(11-20) rhombohedral Cd$_{4}$TeS$_{3}$ surface in R3m
functional: ML-r²SCAN+rVV10
ionization energy: 5.60 eV

(10-1) monoclinic GeTi$_{3}$O$_{7}$ surface in P2$_{1}$/m
functional: ML-r²SCAN
ionization energy: 6.20 eV

(01-12) rhombohedral Ba$_{4}$LiLu$_{4}$Ag$_{3}$S$_{12}$ surface in R-3m
functional: ML-r²SCAN
ionization energy: 4.73 eV

(010) orthorhombic Ba$_{7}$CuMg$_{8}$O$_{16}$ surface in Pmn2$_{1}$
functional: ML-GGA-PBEsol
ionization energy: 3.15 eV

(201) monoclinic GeNbO$_{4}$ surface in C2/m
functional: ML-r²SCAN
ionization energy: 5.75 eV

(111) cubic Gd$_{3}$ScO$_{6}$ surface in Ia-3
functional: ML-r²SCAN
ionization energy: 5.46 eV

CaSc4O7 in P-1, (01-1) surface
functional: ML-r²SCAN
ionization energy: 5.93 eV

(100) orthorhombic Tl$_{2}$CTe$_{4}$ surface in Pnma
functional: ML-r²SCAN+rVV10
ionization energy: 4.65 eV